film of YSi on H-terminated diamond (001) by ML-r2SCAN meta-GGA → areal energy density of the interface 1.39 J/m2
ZrN on Si(001), with segregated Sc by ML-r2SCAN meta-GGA → areal energy density of the interface 1.10 J/m2